Estimates from a network trained on simulations for known or invented materials (not first-principles results):

Ge<sub>2</sub>Co<sub>3</sub>Ir<sub>2</sub>B<sub>4</sub> (Fmmm); ML-r2SCAN; ε<sub>2</sub>^inter(5 eV): 11.7
SrHfN<sub>2</sub> (P4/nmm); ML-r2SCAN; Young's modulus: 124 GPa
Ho4Mg3ZnB20O40 (P-1); ML-HSE06 (remark: 4f levels left out); estimated band gap including spin-orbit coupling: 7.07 eV
Mg<sub>3</sub>Ta<sub>2</sub>O<sub>8</sub> (C2/c); ML-r2SCAN; estimated band gap including spin-orbit coupling: 5.03 eV
Ba<sub>5</sub>Mg (C2/m); ML-r2SCAN; hyperbolic bandwidth: 0.000 eV
MgMnF5 (C2/c); ML-r²SCAN+U; Curie–Weiss temperature: -29 K
Rb<sub>2</sub>PbO<sub>3</sub> (P6<sub>3</sub>/mcm), at T = 300 K; ML-r2SCAN; 50% thermal conductivity accumulation frequency: 47.6 cm^-1
Cu<sub>2</sub>CdO<sub>4</sub> (I4<sub>1</sub>/amd); ML-r2SCAN; Δn: 0.833